These calculated values have been blurred a little, so none is exact.

As for the In0.4375Al0.375Ga0.1875Sb/In0.875Ga0.125As0.25Sb0.75 interface, (001) orientation, at the in-plane lattice constant of InAs0.4375Sb0.5625 (remark: a layer has next to no gap), the electron barrier from the first layer into the second with approximate HSE06 + spin-orbit coupling comes out at about -0.6 eV.
In approximate DFT-HSE06, the migration barrier (within the (0 0 1) plane) associated with Ar migration by the interstitial mechanism in WS2 (P63/mmc, bulk 2H, charge 0) (remark: r2SCAN's barrier changed by -0.38 eV from the smaller supercell to the larger, so it may not be converged in the cell's size) is about 1.86 eV.
For Br migration by the interstitial mechanism in Cu2O (Pn-3m, cuprite, charge -1) (remark: The lowest form's or the saddle's largest moves, in the smaller cell and then in HSE06, add up to over 0.8 Å, so HSE06's value is less sure), the approximate DFT-r2SCAN migration barrier (in all three dimensions) is about 0.80 eV.
The approximate DFT-r2SCAN result for the segregation energy per defect of a Σ19 grain boundary on the (331) plane of rhodium with sulfur in interstitial hole 1 is about -1.61 eV.
The value we adopt for the approximate DFT-HSE06 migration barrier (in all three dimensions) of molybdenum interstitial migration in zinc-blende gallium arsenide (F-43m, q=+2, unpaired electrons: 2) (remark: If the spin changes on the way, to 4 unpaired electrons, the barrier in r2SCAN could be as low as 1.17 eV; If the spin changes on the way, to 4 unpaired electrons, the barrier in HSE06 could be as low as 1.20 eV) is 1.94 eV.
Based on approximate DFT-r2SCAN, the transition level above valence band (-2/-3) for Ge on Al's site next to a vacancy of N in wurtzite AlN (P63mc) (remark: a lower state of Ge_Al–v_N(-3) may be missing) is estimated at about 4.71 eV.
The approximate r2SCAN (Ansatz, unrelaxed) segregation energy from the bulk for B for Si in plane 3 (site 1, with 4 Si as neighbours) at a contact of amorphous Ti0.50Si0.50 on Si, sample 16 is about -0.49 eV.
